monoclinic ScAl3N4(010) [wurtzite (11-20)] with a hexagonal AlN(0001)A overlayer | ML-r²SCAN+rVV10 with HSE06 band edges | hole barrier from AlN into ScAl3N4: -0.14 eV
SiC(111)B (F-43m) with a tetragonal InGaSb2(100) [zincblende (110)] overlayer | ML-r²SCAN+rVV10 with HSE06 band edges | hole barrier from InGaSb2 into SiC: 1.43 eV